Surrogate-model predictions

compound  symmetry  system  functional  result
4H-SiC  P63mc  P on C's site next to interstitial Cr  ML-estimated HSE06  binding energy E$_{b}$ for (P$_{C}$–Cr$_{i}$)$^{+}$ from P$_{C}^{+}$ + Cr$_{i}^{0}$ (positive if bound) 0.24 eV
α-Al$_{2}$O$_{3}$  R-3c, No. 167  substitutional lithium impurity at the aluminum site adjacent to a substitutional strontium impurity at the aluminum site  estimated HSE06  binding energy E$_{b}$ for (Li$_{Al}$–Sr$_{Al}$)$^{2+}$ from Li$_{Al}^{+}$ + Sr$_{Al}^{+}$ (positive if bound) 1.63 eV
monoclinic HfO2  P21/c  Se on O's site next to Ta on Hf's site  estimated HSE06  binding energy E$_{b}$ for Fermi level at the host's own trapped hole's level (positive if bound) -1.85 eV